ML estimates for possibly hypothetical materials (not first-principles results).

[ML-HSE06+SOC] GaAs0.9375P0.0625/Al0.75Ga0.25As0.75P0.25 heterostructure on a (001) GaAs substrate (remark: this method failed a lab check): conduction-band edge of Al0.75Ga0.25As0.75P0.25 above that of GaAs0.9375P0.0625 = 0.07 eV
[ML-HSE06+SOC] In0.5625Ga0.4375As/Al0.25Ga0.75As heterostructure on a (110) AlAs0.125P0.875 substrate (remark: this method failed a lab check): conduction-band edge of Al0.25Ga0.75As above that of In0.5625Ga0.4375As = 0.58 eV
[ML-HSE06+SOC] GaAs0.6875P0.3125/Al0.25Ga0.75As0.875P0.125 heterostructure on a (001) GaAs substrate (remark: this method failed a lab check): conduction-band edge of Al0.25Ga0.75As0.875P0.125 above that of GaAs0.6875P0.3125 = 0.07 eV
[ML-HSE06+SOC] GaAs0.3125Sb0.6875/In0.1875Al0.8125As0.5P0.5 heterostructure on a (001) GaAs substrate (remark: this method failed a lab check): conduction-band edge of In0.1875Al0.8125As0.5P0.5 above that of GaAs0.3125Sb0.6875 = -0.16 eV
[ML-HSE06+SOC] GaP0.4375Sb0.5625/GaAs heterostructure on a (001) InP substrate (remark: this method failed a lab check): conduction-band edge of GaAs above that of GaP0.4375Sb0.5625 = -0.49 eV
[ML-HSE06+SOC] GaAs0.375P0.625/Al0.25Ga0.75As on Al0.3125Ga0.6875As(001) (remark: this method failed a lab check): conduction-band edge of Al0.25Ga0.75As above that of GaAs0.375P0.625 = -0.04 eV
[ML-HSE06+SOC] In0.4375Ga0.5625As/Al0.1875Ga0.8125As0.125Sb0.875 heterostructure on a (001) InP substrate (remark: this method failed a lab check): conduction-band edge of Al0.1875Ga0.8125As0.125Sb0.875 above that of In0.4375Ga0.5625As = 0.87 eV
[ML-HSE06+SOC] In0.5Al0.5As/In0.25Ga0.75Sb heterostructure on a (001) GaSb substrate (remark: this method failed a lab check): conduction-band edge of In0.25Ga0.75Sb above that of In0.5Al0.5As = 0.22 eV
[ML-HSE06+SOC] Al0.625Ga0.375As/In0.3125Al0.5Ga0.1875P heterostructure on a (110) Al0.9375Ga0.0625P substrate (remark: this method failed a lab check): conduction-band edge of In0.3125Al0.5Ga0.1875P above that of Al0.625Ga0.375As = -0.05 eV
[ML-HSE06+SOC] In0.1875Ga0.8125Sb/In0.25Al0.1875Ga0.5625Sb heterostructure on a (001) InAs0.375P0.625 substrate (remark: this method failed a lab check): conduction-band edge of In0.25Al0.1875Ga0.5625Sb above that of In0.1875Ga0.8125Sb = 0.12 eV
[ML-HSE06+SOC] InP/In0.875Al0.125As0.8125Sb0.1875 heterostructure on a (001) In0.75Al0.25As substrate (remark: this method failed a lab check): conduction-band edge of In0.875Al0.125As0.8125Sb0.1875 above that of InP = -0.27 eV
[ML-HSE06+SOC] Ge0.90625Sn0.09375/ZnS0.5625Te0.4375 heterostructure on a (001) GaAs substrate (remark: this method failed a lab check): conduction-band edge of ZnS0.5625Te0.4375 above that of Ge0.90625Sn0.09375 = 0.44 eV
[ML-HSE06+SOC] In0.25Ga0.75Sb/In0.625Al0.375As0.875P0.125 heterostructure on a (001) AlP0.3125Sb0.6875 substrate (remark: this method failed a lab check): conduction-band edge of In0.625Al0.375As0.875P0.125 above that of In0.25Ga0.75Sb = -0.34 eV
[ML-HSE06+SOC] MgS0.125Se0.875/In0.875Al0.125P heterostructure on a (001) GaP substrate (remark: this method failed a lab check): conduction-band edge of In0.875Al0.125P above that of MgS0.125Se0.875 = -0.23 eV
[ML-HSE06+SOC] Si0.4375Ge0.5625/Si0.34375Ge0.625Sn0.03125 heterostructure on a (001) Si0.5Ge0.5 substrate (remark: this method failed a lab check): conduction-band edge of Si0.34375Ge0.625Sn0.03125 above that of Si0.4375Ge0.5625 = 0.05 eV
[ML-HSE06+SOC] In0.3125Ga0.6875Sb/In0.25Al0.625Ga0.125Sb heterostructure on a (001) Al0.0625Ga0.9375Sb substrate (remark: this method failed a lab check): conduction-band edge of In0.25Al0.625Ga0.125Sb above that of In0.3125Ga0.6875Sb = 0.58 eV
[ML-HSE06+SOC] InAs0.5625P0.4375/In0.1875Al0.8125As0.625Sb0.375 heterostructure on a (001) InP substrate (remark: this method failed a lab check): conduction-band edge of In0.1875Al0.8125As0.625Sb0.375 above that of InAs0.5625P0.4375 = 0.94 eV
[ML-HSE06+SOC] Hg0.375Cd0.625Te/CdTe heterostructure on a (001) Hg0.625Zn0.375Te substrate (remark: this method failed a lab check): conduction-band edge of CdTe above that of Hg0.375Cd0.625Te = 0.48 eV
[ML-HSE06+SOC] Al0.3125Ga0.6875As/GaAs0.5625P0.4375 on AlP0.8125Sb0.1875(001) (remark: this method failed a lab check): conduction-band edge of GaAs0.5625P0.4375 above that of Al0.3125Ga0.6875As = 0.04 eV
[ML-HSE06+SOC] Al0.3125Ga0.6875As/In0.3125Ga0.6875As heterostructure on a (001) GaAs substrate (remark: this method failed a lab check): conduction-band edge of In0.3125Ga0.6875As above that of Al0.3125Ga0.6875As = -0.54 eV
[ML-HSE06+SOC] Si0.78125Ge0.21875/Zn0.375Cd0.625S on Si(110) (remark: this method failed a lab check): conduction-band edge of Zn0.375Cd0.625S above that of Si0.78125Ge0.21875 = -0.20 eV
[ML-HSE06+SOC] Hg0.5Cd0.5Te/Hg0.375Cd0.625S0.25Te0.75 heterostructure on a (001) CdTe substrate (remark: this method failed a lab check): conduction-band edge of Hg0.375Cd0.625S0.25Te0.75 above that of Hg0.5Cd0.5Te = -0.06 eV
[ML-HSE06+SOC] Si0.96875Ge0.03125/Si0.78125Ge0.21875 heterostructure on a (110) Si0.8125Ge0.1875 substrate (remark: this method failed a lab check): conduction-band edge of Si0.78125Ge0.21875 above that of Si0.96875Ge0.03125 = 0.09 eV
[ML-HSE06+SOC] In0.5625Al0.4375P/Zn0.75Mg0.25S0.75Te0.25 heterostructure on a (001) GaP substrate (remark: this method failed a lab check): conduction-band edge of Zn0.75Mg0.25S0.75Te0.25 above that of In0.5625Al0.4375P = 0.25 eV
[ML-HSE06+SOC] Si0.78125Ge0.21875/CdS0.5625Se0.4375 on ZnSe0.9375Te0.0625(110) (remark: this method failed a lab check): conduction-band edge of CdS0.5625Se0.4375 above that of Si0.78125Ge0.21875 = -0.26 eV
[ML-HSE06+SOC] Zn0.375Cd0.375Mg0.25Se/In0.4375Ga0.5625As heterostructure on a (001) InP substrate (remark: this method failed a lab check): conduction-band edge of In0.4375Ga0.5625As above that of Zn0.375Cd0.375Mg0.25Se = -0.41 eV
[ML-HSE06+SOC] In0.5625Al0.4375As0.9375Sb0.0625/InP on GaSb(001) (remark: this method failed a lab check): conduction-band edge of InP above that of In0.5625Al0.4375As0.9375Sb0.0625 = -0.05 eV
[ML-HSE06+SOC] GaAs0.125Sb0.875/GaAs0.9375P0.0625 on InP(001) (remark: this method failed a lab check): conduction-band edge of GaAs0.9375P0.0625 above that of GaAs0.125Sb0.875 = -0.52 eV
[ML-HSE06+SOC] GaAs0.25Sb0.75/In0.3125Ga0.6875As heterostructure on a (001) InAs substrate (remark: this method failed a lab check): conduction-band edge of In0.3125Ga0.6875As above that of GaAs0.25Sb0.75 = -0.51 eV
[ML-HSE06+SOC] Al0.0625Ga0.9375As/In0.3125Ga0.6875As heterostructure on a (110) Hg0.25Mg0.75S substrate (remark: this method failed a lab check): conduction-band edge of In0.3125Ga0.6875As above that of Al0.0625Ga0.9375As = -0.20 eV
[ML-HSE06+SOC] In0.3125Al0.3125Ga0.375N/Mg0.375Zn0.625O heterostructure on a (0001) ZnO substrate (remark: this method failed a lab check): conduction-band edge of Mg0.375Zn0.625O above that of In0.3125Al0.3125Ga0.375N = 0.61 eV
[ML-HSE06+SOC] In0.1875Al0.1875Ga0.625As0.5Sb0.5/In0.375Al0.625As0.8125Sb0.1875 heterostructure on a (001) InAs substrate (remark: this method failed a lab check): conduction-band edge of In0.375Al0.625As0.8125Sb0.1875 above that of In0.1875Al0.1875Ga0.625As0.5Sb0.5 = 0.16 eV